Estimates for ideal, clean interfaces

| Compound | Functional | Remark | W<sub>sep</sub> [J m-2] |
|---|---|---|---|
| Pd<sub>20</sub>Te<sub>7</sub>(11-20) [R-3]/MgI<sub>2</sub>(01-11) [P-3m1] | ML-r2SCAN+rVV10 | this method failed a lab check: work of separation | 0.61 |
| NiB(010) [Cmcm]/Yb(100) [Fm-3m] | ML-r2SCAN+rVV10 | - | 2.6 |
| Ca<sub>3</sub>SiO(001) [Pnma]/CdTe(110) [F-43m] | ML-r2SCAN+rVV10 | - | 1.28 |
| LaRh(010) [Cmcm]/HfH<sub>2</sub>(101) [I4/mmm] | ML-r2SCAN+rVV10 | - | 1.52 |
| Ag<sub>2</sub>BaGeS<sub>4</sub>(001) [I-42m]/ZnSe(110) [F-43m] | ML-r2SCAN+rVV10 | - | 0.34 |
| Mg<sub>2</sub>Si(110) [Fm-3m]/CdSe(110) [F-43m] | ML-r2SCAN+rVV10 | - | 1.48 |
| I4/mcm Cr5B3(001) on Fm-3m PtSn2(111) | ML-r2SCAN+rVV10 | - | 2.9 |
| B-terminated aluminium diboride-type HfB<sub>2</sub>(0001)–Re(0001) interface | ML-r2SCAN+rVV10 | this method has passed no lab check, and failed one on pairs that react | 5.62 |
| Ta<sub>5</sub>Ge<sub>3</sub>(110) [I4/mcm]/CuSe<sub>2</sub>(010) [Pnnm] | ML-r2SCAN+rVV10 | - | 3.29 |
| HfO<sub>2</sub>(210) (polar orthorhombic hafnia type)–Pt<sub>3</sub>Sn(111) interface | ML-r2SCAN+rVV10 | this method failed a lab check: a work of adhesion's change between two substrates | 1.25 |
| aluminium diboride-type ScB<sub>2</sub>(10−11)–Pt(111) interface | ML-r2SCAN+rVV10 | this method has passed no lab check, and failed one on pairs that react | 4.19 |
| MgPd(110) [Pm-3m]/Yb<sub>3</sub>Si<sub>5</sub>(10-11) [P-62m] | ML-r2SCAN+rVV10 | - | 1.95 |
| Nb(110) on ThO2(110) (fluorite structure) | ML-r2SCAN+rVV10 | this method failed a lab check: a work of adhesion's change between two substrates | 1.39 |
| rutile-type ZnF<sub>2</sub>(110)–Ce(111) interface | ML-r2SCAN+rVV10 | this method failed a lab check: a work of adhesion's change between two substrates | 1.64 |
| BaAg<sub>5</sub>(0001) [P6/mmm]/TaNi<sub>2</sub>(001) [I4/mmm] | ML-r2SCAN+rVV10 | - | 2.88 |
| ScNi<sub>2</sub>(110) [Fd-3m]/InGaAs<sub>2</sub>(100) [P-4m2] [zincblende (110)] | ML-r2SCAN+rVV10 | this method failed a lab check: work of separation | 2.8 |
| V<sub>3</sub>Si(110) [Pm-3n]/IrP<sub>3</sub>(110) [Im-3] | ML-r2SCAN+rVV10 | this method failed a lab check: work of separation | 4.77 |
| Ti<sub>2</sub>Se(010) [Pnnm]/PtSn(10-11) [P6<sub>3</sub>/mmc] | ML-r2SCAN+rVV10 | - | 2.94 |
| I4/mmm In(110) on Fddd RuGa2(010) | ML-r2SCAN+rVV10 | this method failed a lab check: work of separation | 2.11 |
| TaN(10-11) [P-62m]/ScGe<sub>2</sub>(010) [Cmcm] | ML-r2SCAN+rVV10 | - | 2.74 |
| YRh<sub>2</sub>(100) [Fd-3m]/ZrB<sub>12</sub>(100) [Fm-3m] | ML-r2SCAN+rVV10 | - | 4.49 |
| HfTe<sub>3</sub>(001) [P2<sub>1</sub>/m]/HfB<sub>2</sub>(11-20) [P6/mmm] | ML-r2SCAN+rVV10 | - | 1.19 |
| Ce(001) on Al-ended Ti2AlC(0001) (211 MAX structure) | ML-r2SCAN+rVV10 | this method has passed no lab check, and failed one on pairs that react | 2.43 |
| GdNbO<sub>4</sub>(010) [C2/c]/MgTi<sub>2</sub>O<sub>5</sub>(001) [Cmcm] | ML-r2SCAN+rVV10 | - | 1.11 |